Estimates, from a fitted model

compound | ML-estimated static dielectric constant ε(0)
Be$_{0.4}$Mg$_{0.6}$Se (F$\bar{4}$3m) is 7.5
MgNb$_2$Se$_8$Sn is 25.1
CoFeO$_6$Sc$_2$ is 19.4
Cd$_2$CoO$_7$Si$_2$ is 8.9
CEuO$_6$Ta is 17.3
H$_4$O$_5$RbSb is 7.3
BaO$_5$SiTi is 31.1
Ni$_{1.93}$Ca$_{0.07}$GeO$_4$ (Fd$\bar{3}$m) is 8.6
Sr$_{0.5}$Ba$_{1.5}$TbNbLa$_{0.018}$O$_{6.04}$ is 38.4
O$_6$TiVYb is 19.4
Ba$_{1.8}$FeO$_4$Ti$_{0.2}$ is 16.5
C$_2$O$_7$Sr$_2$Zn is 9.4
CaNNbS$_2$ is 29.6
KO$_8$Se$_2$Tm is 8.6
Ni4B4Mo3Ir3O25 is 9.5
RbP0.85V0.15PbO4 is 16.8
Ba$_2$Br$_4$Cl$_2$Co is 8.7
Ba$_{1.92}$Sr$_{0.08}$YbCe$_{0.018}$NbO$_{6.036}$ is 34.8
DyNbO$_6$Sr$_2$ is 28.8
As$_2$Be is 11.8
Ce$_{0.6}$Sm$_{0.4}$O$_{1.75}$ is 23.7
Rb2B8O13 is 4.83
Tl$_2$Sr$_{0.04}$Ba$_{0.96}$Mo$_2$O$_8$ is 12.9
CaLi$_2$O$_{12}$P$_4$ is 6.6
MgZn2N2 is 25.0
FeO$_6$SiTa (P4$_2$/mnm) is 20.1
ordered Sr$_{0.5}$Ba$_{0.5}$SiS$_3$ (P4mm) is 10.9
Be(BiTe2)2 is 74
CoS$_3$Y is 16.4
AlPrTe$_3$ is 17.8
BaCoEuS$_4$ is 14.1
O$_4$SnTe is 14.6